Estimated by a model fitted to DFT

With ML-estimated r2SCAN, we obtain for the +1 state of substitutional Ni on the C sublattice diffusing with a C vacancy in SiC (3C) a rate-limiting migration barrier of 5.46 eV. With surrogate HSE06, we obtain for As on Hf's site next to interstitial O in ferroelectric orthorhombic HfO2 a binding energy when E_F lies at the host's own trapped hole's level of -0.39 eV. Calculations on mobile interstitial P carrying total charge +1 in wurtzite GaN with ML-estimated r2SCAN yield a migration barrier of 1.2 eV. Calculations on the V_Al defect paired with one Be atom in place of a host Al atom at nearest-neighbour distance in α-Al2O3 with estimated HSE06 yield a pair binding energy at total charge -2 of 0.41 eV. Calculations on a complex of a Ti atom occupying a Hf site and substitutional W on the Hf sublattice in HfZrO4 (Pc) (an ordered alloy) with surrogate HSE06 (remark: shallow levels aren't counted) yield a ε(+3/+2) − E_V of 0.3 eV. With ML-predicted HSE06, we obtain for a complex of Te in place of one O atom and interstitial Cu in alpha-quartz SiO2 (P3221) (remark: shallow levels aren't counted) a transition level above valence band (+2/+1) of 1.25 eV. Calculations on a Fe_Al substitution next to Na substituting for Al in wurtzite AlN with estimated HSE06 (remark: shallow levels aren't counted) yield a -1/-2 thermodynamic level below the CBM of 3.69 eV. Calculations on migration of interstitial Te in ZrO2 (P21/c) (monoclinic, charge 0) with estimated HSE06 yield a migration barrier of 1.94 eV. With estimated HSE06, we obtain for a nearest-neighbor pair of a La_Ga substitution and Ge at a Ga site in monoclinic Ga2O3 (remark: shallow levels aren't counted) a E(+2/+1) − E_VBM of 0.32 eV.